Surrogate-model predictions for possibly hypothetical materials:

| crystal | symmetry | case | theory | formation energy E_f [eV] |
|---|---|---|---|---|
| Ra3Sr2FeAgO9 | Pmmn | neutral missing O atom, O-rich | ML-r²SCAN | 0.88 |